Within ML-r2SCAN+U, Sr₂MnGe₂O₇ in P-42₁m is found to have an orientation-averaged linear expansion coefficient α(300 K) of 11.1 ppm/°C.
Within ML-r2SCAN meta-GGA, the (011) surface of Na2SiO3 in P212121 is found to have an ionization potential of 4.54 eV.
Within ML-r2SCAN meta-GGA, Ba₃Zn₆Cu₂Ag in I4mm is found to have an estimated bandgap energy of 0.00 eV.
a stack of two Ag₂ClF(H₂O) monolayers was studied in ML-r2SCAN+rVV10 (remark: this method failed a lab check), where its energy per unit area required to separate the layers equals 0.595 J m-2.